In place of calculations or measurements, all entries below give a machine-learned model's estimate of what the named method would yield. Some random noise has been added.

What does ML-r²SCAN+rVV10 give for the work of separation after relaxation of the Ba(110)/Zr-terminated ZrB₂(0001) interface with zirconium impurities at 7.7e14 cm⁻² (remark: this method has passed no lab check, and failed one on pairs that react)? about 1.59 J m-2.
Question: For zinc at a site normally held by Si at the interface of SiGe(001) with an overlayer of Rh (remark: an idealized interface), what is the energy of segregation (dopant at the optimal interface site minus dopant in the semiconductor) in ML-DFT (r2SCAN)? Answer: -0.98 eV.
The predicted pairing energy (neutral defects, positive = bound) for Al-site La next to Al-site Zn in corundum (aluminum oxide), using ML-hybrid DFT (HSE06), is 0.79 eV.
In the case of Fe on Ga's site next to interstitial Cr in wurtzite GaN (P63mc), the complex binding energy (positive means attraction) for neutral defects from ML-hybrid DFT (HSE06) is about 2.66 eV.
For an interface between Ca₅Ge₃ and Si(001) containing an interstitial silver atom (remark: an idealized interface), the segregation energy per dopant atom at the ML-DFT (r2SCAN) level of theory is -2.46 eV.
What does ML-DFT (r2SCAN) give for the relaxed film-substrate work of separation of Al(111) bonded to HfC(110) with 4.4 atoms of chlorine per square nanometre in between (remark: not checked against measurements)? about 1.7 J m-2.
For the B$_{Si}$–Nb$_{Si}$ pair in zinc-blende SiGe (an ordered alloy), the E$_b$ (positive if bound) for neutral pair from neutral constituents at the ML-hybrid DFT (HSE06) level of theory is 1.0 eV.
If ML-hybrid DFT (HSE06) is used for the Te-Nb pair (Te_As–Nbᵢ) in CuAu-I ordered InGaAs₂ (P4̄m2, long-range-ordered alloy), the resulting pair binding energy for neutral defects (energy released on pairing) is -0.05 eV.
Based on ML-hybrid DFT (HSE06), the neutral-state binding energy for an extra chromium atom on the monolayer immediately neighbouring the carbon-on-Se substitution in 1L-MoSe₂ is estimated at 1.51 eV.
At the ML-DFT (r2SCAN) level, the segregation energy (energy change on moving the dopant from inside the semiconductor to its most stable interface site) for the TiGa₃/Si(001) interface with tellurium substituting for Si (remark: an idealized interface) is -1.6 eV.
Our ML-DFT (r2SCAN) estimate of the segregation energy (energy change on moving the dopant from inside the semiconductor to its most stable interface site) for the Sb_Ge substitutional defect sitting between the PtGe₂ (CaCl2 type) film and the Ge(111) surface (remark: an idealized interface) is -1.4 eV.
The ML-r²SCAN+rVV10 number for the work of separation after relaxation of Nb₂C(01-11) covered first with an amount of phosphorus equivalent to 3/4 ML and then with Ir(001) (remark: this method has passed no lab check, and failed one on pairs that react) is about 2.6 J m-2.
The ML-hybrid DFT (HSE06) functional places the capture energy (drop in energy on adding one neutral interstitial to the neutral cluster) for one zinc atom in an interstitial position trapped by a vacancy with three Si on neighbouring lattice sites in germanium at about 4.8 eV.
For an Al–Cr defect pair (Al_i–Cr_Ge) in zincblende Si0.5Ge0.5 (chemically ordered alloy), the ML-hybrid DFT (HSE06) pair binding energy for neutral pair from neutral constituents (energy cost of separating the pair) is about 2.6 eV.
Property: trap binding energy (last interstitial only, all species neutral, positive if trapped); system: a cluster of two Sb substituted next to a vacancy in Si-I after capturing a single boron interstitial; ML-hybrid DFT (HSE06) value: 5.8 eV.
Evaluating the relaxed separation energy per unit area for an interface holding 0.80 ML of fluorine between Pt(111) and YF₃(010) (remark: this method failed a lab check: a work of adhesion's change between two substrates) with ML-r²SCAN+rVV10 gives 0.4 J m-2.
Checked the ML-DFT (r2SCAN) relaxed work of adhesion for a film of Ba(110) on VC(110) with 11.0 atoms/nm² of chromium at the interface (remark: not checked against measurements) and got 1.6 J m-2.
At the ML-hybrid DFT (HSE06) level, the binding energy (positive if they attract) (between neutral defects) for Br<sub>Ge</sub>-Sn<sub>Si</sub> in zincblende SiGe (ordered mixed crystal) is 0.59 eV.
